Estimated by a model fitted to DFT

[estimated r2SCAN+rVV10] Ru(0001) bonded to α-cristobalite-structured SiO2(111) (remark: this method failed a lab check: a work of adhesion's change between two substrates): work of separation = 1.03 J/m²
[estimated r2SCAN+rVV10] film of Co2B(101) [I4/mcm] on Nb3B2(100) [P4/mbm]: work of separation = 4.79 J/m²
[estimated r2SCAN+rVV10] film of HfN(100) [Fm-3m] on Ta2C(10-10) [P-3m1]: work of separation = 4.15 J/m²
[estimated r2SCAN+rVV10] film of ZnSnSb2(110) [I-42d] on AgI(110) [F-43m]: work of separation = 0.68 J/m²
[estimated r2SCAN+rVV10] film of Fe2B(101) [I4/mcm] on AgLaOS(001) [P4/nmm] (remark: this method failed a lab check: work of separation): work of separation = 1.89 J/m²
[estimated r2SCAN+rVV10] film of Fe(110) [Im-3m] on BaGeO3(001) [P212121] (remark: this method failed a lab check: work of separation): work of separation = 0.73 J/m²
[estimated r2SCAN+rVV10] Im-3m Ta(100) on Im-3m Mo(111): work of separation = 4.89 J/m²
[estimated r2SCAN+rVV10] film of Co2Al9(001) [P21/c] on TaC(100) [Fm-3m]: work of separation = 2.27 J/m²